Within ML-r²SCAN+rVV10, a Tl (0001)/BeO (10−10) (wurtzite type) stack (remark: this method failed a lab check) is found to have a work of separation of 0.37 J/m2. Ag2SrGeSe4 (I-42m, no. 121) was studied in ML-DFT-r2SCAN, where its ε_elec from r2SCAN equals 7.49. Within ML-DFT-r2SCAN, Mg12Al2In3GeIr6 (C2/m, no. 12) is found to have an unscreened plasma frequency of 3.56 eV. Within an ML model of a dielectric-dependent hybrid + spin-orbit coupling, the BiScO3/CaZrO3 heterojunction on a (001) KNbO3 substrate (remark: this method failed a lab check) is found to have a conduction band offset Ec(second layer) − Ec(first layer) of 1.39 eV. the InxAl1−xP (x = 0.625)/HgxMg1−xS (x = 0.0625) heterojunction on a (001) GaAs substrate was studied in ML-HSE06 + spin-orbit coupling (remark: this method failed a lab check), where its conduction band offset Ec(second layer) − Ec(first layer) equals -0.13 eV. a-Al–P–H (47 at.% Al, 44 at.% P and 9 at.% H, density 2.816 g/cm³) was studied in ML-DFT-r2SCAN (remark: a learned potential made the glass), where its static dielectric constant ε0 equals 14.7. The (100) facet of YPdB4 (Pbam, no. 55) was studied in ML-DFT-r2SCAN, where its WF equals 4.25 eV. Within ML-r²SCAN+rVV10 with HSE06 band edges, Pnma LaScO3(100) on Pca21 HfO2(210) is found to have a valence band offset Ev(film) − Ev(substrate) of 0.09 eV. Within an ML model of a learned potential, a-Si–Sb–Te–S (16 at.% Si, 8 at.% Sb, 62 at.% Te and 14 at.% S) is found to have a mass density of 4.65 g/cm3. monolayer ZrNCl on W(111) was studied in ML-r²SCAN+rVV10 with HSE06 band edges (remark: this method failed a lab check), where its Schottky barrier to the conduction band equals -0.07 eV. The (10-14) facet of Ra3Ac(BO3)3 (R-3, no. 148) (from the bulk band edges) was studied in ML-DFT-r2SCAN, where its VBM depth below vacuum equals 4.63 eV. Within ML-DFT-r2SCAN, a neutral Pd-site vacancy in Sm4PdCu3 (Pmm2, no. 25) (palladium chemical potential at its upper limit) is found to have an E_form of 2.27 eV. Within ML-TASK, Na2HgO2 (P21/c) is found to have an estimated band-gap energy of 2.87 eV. LiTeF7 (Imm2) was studied in ML-DFT-r2SCAN, where its static relative permittivity equals 4.38. LaSc3Se6 (P2_1/m, no. 11) was studied in ML-r²SCAN+rVV10, where its E_form equals -2.05 eV atom⁻¹. NaHfSiAgO5 (P1) was studied in ML-r²SCAN and HSE06, where its static relative permittivity equals 12.5. Within ML-r²SCAN+rVV10, Pt3Rh2Se10 (P-3m1, no. 164) is found to have a G of 28.4 GPa. The (010) facet of LaCu3 (Pmma, no. 51) was studied in an ML model of the study of adsorption in HSE06 (starting from r²SCAN+rVV10's structures), where its DFT-HSE06 adsorption energy of atomic sulfur equals -2.99 eV. Within ML-DFT-HSE06, SrZnH4 (Cmcm) is found to have an estimated band-gap energy of 3.93 eV. Within ML-r²SCAN+rVV10, the (012) facet of AlZn2SiAu (Fddd, no. 70) is found to have a surface formation energy of 0.97 J/m2. Within ML-DFT-r2SCAN, amorphous Ge33Ta25Se30Te12 (remark: a learned potential made the glass) is found to have a static dielectric constant ε0 of 19.4. Se8FeMn3 (P4/mmm, no. 123) was studied in ML-DFT-r2SCAN, where its unscreened plasma frequency equals 2.67 eV. Within ML-DFT-r2SCAN, SiMgZn2 (C2/m, no. 12) is found to have a room-temperature resistivity of 14.5 μΩ·cm. Within ML-DFT-r2SCAN, the (116) surface of ZrH2 (I4/mmm) is found to have a surface formation energy of 1.57 J/m2. Fd-3m LaPt2(110) on Pnma YScO3(110) was studied in ML-r²SCAN+rVV10 with HSE06 band edges (remark: this method failed a lab check), where its Schottky barrier to the conduction band equals 2.67 eV. Within ML-RPBE, the (101) surface of Co2NiGe7 (I4/mmm) is found to have a hydrogen adsorption energy calculated with the RPBE functional of 0.09 eV. Fr2AgAuCl6 (I4/mmm, no. 139) (at T = 300 K) was studied in ML-r²SCAN+rVV10, where its lattice thermal conductivity κl in the absence of isotopic disorder equals 0.60 W m-1 K-1. ScTa3O6 (P6_322, no. 182) was studied in ML-r²SCAN, quasi-harmonic to first order, where its r2SCAN-calculated average linear thermal expansivity at T = 300 K equals 5.6 10⁻⁶/K. amorphous Al50La50 oxynitride with 26% N was studied in ML-r²SCAN+rVV10 (remark: a learned potential made the glass), where its mass density equals 5.04 g/cm3. Within ML-evGW0, Ge2Po3 (C2/m, no. 12) is found to have an estimated band-gap energy of 0.54 eV. Within ML-r²SCAN+rVV10 with HSE06 band edges, Cmcm NbB(010) on R-3m Bi2Te3(0001) (remark: this method failed a lab check) is found to have a Schottky barrier to the conduction band of -0.61 eV. Within ML-r²SCAN with HSE06 band edges, a K-on-Pa antisite defect in KPaN2 (R-3m, no. 166) (remark: further charges may be stable) is found to have a (+1/0) level relative to the valence band maximum of 0.68 eV.